Surrogate-model predictions

Formula  Space group  Case  Functional  Binding energy E_b (positive if bound) for neutral defects [eV]
alpha-Al2O3  R-3c  As on O's site next to interstitial C  surrogate hybrid DFT (HSE06)  2.34